# Approximate values from a learned model for known or invented materials (not simulated directly)

According to ML-r2SCAN with HSE06's shift, a-Si–La–Mg–O (27.5 at.% Si, 4.2 at.% La, 3.5 at.% Mg and 64.8 at.% O) (remark: a learned potential made the glass; this method failed a lab check) has an estimated Tauc band gap of 6.67 eV. At the ML-r2SCAN with HSE06's shift level, amorphous Sn23Si8Se69 (remark: a learned potential made the glass; this method failed a lab check) shows an estimated Tauc band gap of 1.13 eV. At the ML-r2SCAN with HSE06's shift level, amorphous P36Se33S31 (remark: a learned potential made the glass; this method failed a lab check) shows an estimated Tauc band gap of 2.07 eV. According to ML-r2SCAN with HSE06's shift, a-Ta–Al–B–O (19.1 at.% Ta, 10.7 at.% Al, 2.6 at.% B and 67.6 at.% O) (remark: a learned potential made the glass; this method failed a lab check) has an estimated Tauc band gap of 4.84 eV. According to ML-r2SCAN with HSE06's shift, a-Si–B–Hf–O–N (34.2 at.% Si, 4.1 at.% B, 2.9 at.% Hf, 15.3 at.% O and 43.5 at.% N) (remark: a learned potential made the glass; this method failed a lab check) has an estimated Tauc band gap of 4.06 eV. According to ML-r2SCAN with HSE06's shift, amorphous Ta38Si33B29 oxide (remark: a learned potential made the glass; this method failed a lab check) has an estimated Tauc band gap of 5.15 eV. According to ML-r2SCAN with HSE06's shift, amorphous Y97Hf3 oxide (remark: a learned potential made the glass; this method failed a lab check) has an estimated Tauc band gap of 5.18 eV. According to ML-r2SCAN with HSE06's shift, a-GeSiSe (atomic ratio Ge:Si:Se = 9:65:26) (remark: a learned potential made the glass; this method failed a lab check) has an estimated Tauc band gap of 1.34 eV. At the ML-r2SCAN with HSE06's shift level, a-Hf–B–Ga–O (23.9 at.% Hf, 9.2 at.% B, 2.1 at.% Ga and 64.8 at.% O) (remark: a learned potential made the glass; this method failed a lab check) shows an estimated Tauc band gap of 5.63 eV. According to ML-r2SCAN with HSE06's shift, amorphous Si74Al26 oxynitride with 73% N (remark: a learned potential made the glass; this method failed a lab check) has an estimated Tauc band gap of 4.83 eV. At the ML-r2SCAN with HSE06's shift level, a-GeTeSe (atomic ratio Ge:Te:Se = 56:16:28) (remark: a learned potential made the glass; this method failed a lab check) shows an estimated Tauc band gap of 0.48 eV. At the ML-r2SCAN with HSE06's shift level, amorphous Si78Ca22 oxynitride with 50% N (remark: a learned potential made the glass; this method failed a lab check) shows an estimated Tauc band gap of 5.12 eV. According to ML-r2SCAN with HSE06's shift, a-Al–Si–Sr–O–N (30.1 at.% Al, 8 at.% Si, 2 at.% Sr, 53.3 at.% O and 6.6 at.% N) (remark: a learned potential made the glass; this method failed a lab check) has an estimated Tauc band gap of 5.42 eV. At the ML-r2SCAN with HSE06's shift level, amorphous Hf45B25Ni20La10 oxide (remark: a learned potential made the glass; this method failed a lab check) shows an estimated Tauc band gap of 5.07 eV. At the ML-r2SCAN with HSE06's shift level, a-Nb–Y–Ta–O (25.2 at.% Nb, 2.6 at.% Y, 1.5 at.% Ta and 70.7 at.% O) (remark: a learned potential made the glass; this method failed a lab check) shows an estimated Tauc band gap of 4.20 eV. At the ML-r2SCAN with HSE06's shift level, a-SbBSe (atomic ratio Sb:B:Se = 47:31:22) (remark: a learned potential made the glass; this method failed a lab check) shows an estimated Tauc band gap of 0.69 eV. According to ML-r2SCAN with HSE06's shift, a-Si–Al–O–N (26.4 at.% Si, 13 at.% Al, 37.6 at.% O and 23.1 at.% N) (remark: a learned potential made the glass; this method failed a lab check) has an estimated Tauc band gap of 5.39 eV. According to ML-r2SCAN with HSE06's shift, a-Ta–Al–Sc–O (14.1 at.% Ta, 13.7 at.% Al, 6.5 at.% Sc and 65.6 at.% O) (remark: a learned potential made the glass; this method failed a lab check) has an estimated Tauc band gap of 4.98 eV. According to ML-r2SCAN with HSE06's shift, a-Sr–Hf–O–N (24 at.% Sr, 20.5 at.% Hf, 36.6 at.% O and 18.9 at.% N) (remark: a learned potential made the glass; this method failed a lab check) has an estimated Tauc band gap of 3.36 eV. According to ML-r2SCAN with HSE06's shift, a-AsSbSe (atomic ratio As:Sb:Se = 48:43:9) (remark: a learned potential made the glass; this method failed a lab check) has an estimated Tauc band gap of 0.34 eV. At the ML-r2SCAN with HSE06's shift level, amorphous Ni87La13 oxide (remark: a learned potential made the glass; this method failed a lab check) shows an estimated Tauc band gap of 3.91 eV. According to ML-r2SCAN with HSE06's shift, a-GeSeS (atomic ratio Ge:Se:S = 22:66:12) (remark: a learned potential made the glass; this method failed a lab check) has an estimated Tauc band gap of 1.83 eV. At the ML-r2SCAN with HSE06's shift level, a-GeSbSe (atomic ratio Ge:Sb:Se = 30:36:34) (remark: a learned potential made the glass; this method failed a lab check) shows an estimated Tauc band gap of 0.43 eV. According to ML-r2SCAN with HSE06's shift, amorphous Hf66Si21Y13 oxide (remark: a learned potential made the glass; this method failed a lab check) has an estimated Tauc band gap of 5.70 eV. At the ML-r2SCAN with HSE06's shift level, a-Ta–W–Ti–O (17.8 at.% Ta, 7.5 at.% W, 2.5 at.% Ti and 72.1 at.% O) (remark: a learned potential made the glass; this method failed a lab check) shows an estimated Tauc band gap of 4.18 eV. According to ML-r2SCAN with HSE06's shift, a-Hf–Sc–Zr–Al–O (14.3 at.% Hf, 8.6 at.% Sc, 7.5 at.% Zr, 5.3 at.% Al and 64.3 at.% O) (remark: a learned potential made the glass; this method failed a lab check) has an estimated Tauc band gap of 5.38 eV. According to ML-r2SCAN with HSE06's shift, amorphous Al61Si39 oxynitride with 72% N (remark: a learned potential made the glass; this method failed a lab check) has an estimated Tauc band gap of 4.52 eV. According to ML-r2SCAN with HSE06's shift, a-GeSiSe (atomic ratio Ge:Si:Se = 19:27:54) (remark: a learned potential made the glass; this method failed a lab check) has an estimated Tauc band gap of 1.59 eV. At the ML-r2SCAN with HSE06's shift level, a-Ti–Nb–La–O (17.6 at.% Ti, 9.8 at.% Nb, 5.2 at.% La and 67.4 at.% O) (remark: a learned potential made the glass; this method failed a lab check) shows an estimated Tauc band gap of 4.17 eV. According to ML-r2SCAN with HSE06's shift, a-P–Bi–O–N (27.6 at.% P, 4.1 at.% Bi, 54.6 at.% O and 13.7 at.% N) (remark: a learned potential made the glass; this method failed a lab check) has an estimated Tauc band gap of 4.79 eV. At the ML-r2SCAN with HSE06's shift level, a-GeTeS (atomic ratio Ge:Te:S = 28:47:25) (remark: a learned potential made the glass; this method failed a lab check) shows an estimated Tauc band gap of 0.79 eV. According to ML-r2SCAN with HSE06's shift, a-InGeSe (atomic ratio In:Ge:Se = 21:12:67) (remark: a learned potential made the glass; this method failed a lab check) has an estimated Tauc band gap of 1.50 eV.